According to ML-r2SCAN, BaSrAu3 (space group C2/m, No. 12) has a bulk over shear modulus of 2.63.

At the ML-r2SCAN+U level, FeSnNbO6 (space group C2/m, No. 12) shows a formation energy with spin-orbit coupling of -2.25 eV/atom.